Output of a DFT surrogate for real and hypothetical materials

1. Y3AgTi2 in #57: ML-r2SCAN absorption of a small sphere in water (400 to 700 nm) 19.7 μm²/μm³
2. ScNbGe in I4/mmm: ML-r2SCAN absorption of a small sphere in water (400 to 700 nm) 14.5 μm²/μm³
3. HfNi2Ga2Ge in #123: ML-r2SCAN absorption of a small sphere in water (400 to 700 nm) 14.5 μm²/μm³
4. SrCaAgIn in F-43m: ML-r2SCAN absorption of a small sphere in water (400 to 700 nm) 28.6 μm²/μm³
5. Al9Cu11Pd19Au2 in #156: ML-r2SCAN absorption of a small sphere in water (400 to 700 nm) 23.2 μm²/μm³
6. Ti3Mo2Au in P4/mmm: ML-r2SCAN absorption of a small sphere in water (400 to 700 nm) 12.2 μm²/μm³
7. Ti6NbIn3 in P21/m: ML-r2SCAN absorption of a small sphere in water (400 to 700 nm) 13.4 μm²/μm³
8. WCrSn in #62: ML-r2SCAN absorption of a small sphere in water (400 to 700 nm) 10.0 μm²/μm³
9. TaNiP in #62: ML-r2SCAN absorption of a small sphere in water (400 to 700 nm) 12.2 μm²/μm³
10. RhWIrIn in #216: ML-r2SCAN absorption of a small sphere in water (400 to 700 nm) 8.65 μm²/μm³
11. ScTaSiC in #217: ML-r2SCAN absorption of a small sphere in water (400 to 700 nm) 14.3 μm²/μm³
12. IrZn5Al in #15: ML-r2SCAN absorption of a small sphere in water (400 to 700 nm) 10.2 μm²/μm³
13. Sc6Ta2In4N11 in #65: ML-r2SCAN absorption of a small sphere in water (400 to 700 nm) 12.0 μm²/μm³
14. Ho4ZnC2S in #15: ML-r2SCAN absorption of a small sphere in water (400 to 700 nm) 19.6 μm²/μm³
15. LaAu4InAl2 in #166: ML-r2SCAN absorption of a small sphere in water (400 to 700 nm) 14.1 μm²/μm³
16. Ca12Zn5InNiSb5 in #65: ML-r2SCAN absorption of a small sphere in water (400 to 700 nm) 17.2 μm²/μm³
17. Ni14MgGa in P-1: ML-r2SCAN absorption of a small sphere in water (400 to 700 nm) 16.6 μm²/μm³
18. LaScIn8Ru2Rh4 in C222: ML-r2SCAN absorption of a small sphere in water (400 to 700 nm) 15.6 μm²/μm³
19. BaMg2NiCo in P4/mmm: ML-r2SCAN absorption of a small sphere in water (400 to 700 nm) 18.9 μm²/μm³
20. HfNi2Pt in #63: ML-r2SCAN absorption of a small sphere in water (400 to 700 nm) 10.5 μm²/μm³
21. GeSi2As4 in #111: ML-r2SCAN absorption of a small sphere in water (400 to 700 nm) 6.09 μm²/μm³
22. SrCu2Au3 in #191: ML-r2SCAN absorption of a small sphere in water (400 to 700 nm) 31.5 μm²/μm³
23. Nb2Co2Au3H4 in Fmmm: ML-r2SCAN absorption of a small sphere in water (400 to 700 nm) 14.5 μm²/μm³
24. Zn8Sn2Te in #139: ML-r2SCAN absorption of a small sphere in water (400 to 700 nm) 7.51 μm²/μm³
25. Sc14Ta3Pd7Ru2 in Cmcm: ML-r2SCAN absorption of a small sphere in water (400 to 700 nm) 18.8 μm²/μm³
26. LuMgSi2Pd2Se2 in #2: ML-r2SCAN absorption of a small sphere in water (400 to 700 nm) 13.8 μm²/μm³
27. Y2AsAl3 in #69: ML-r2SCAN absorption of a small sphere in water (400 to 700 nm) 13.5 μm²/μm³
28. Ba2Pd3SnGe4 in #115: ML-r²SCAN+rVV10 absorption of a small sphere in water (400 to 700 nm) 20.9 μm²/μm³
29. Fe5CuAg2 in #139: ML-r2SCAN absorption of a small sphere in water (400 to 700 nm) 19.6 μm²/μm³
30. PrPd2Ge2 in #139: ML-r2SCAN absorption of a small sphere in water (400 to 700 nm) 24.0 μm²/μm³
31. Pt9GaAs2 in P4/mmm: ML-r2SCAN absorption of a small sphere in water (400 to 700 nm) 7.94 μm²/μm³
32. Au4YSb3 in #44: ML-r2SCAN absorption of a small sphere in water (400 to 700 nm) 13.5 μm²/μm³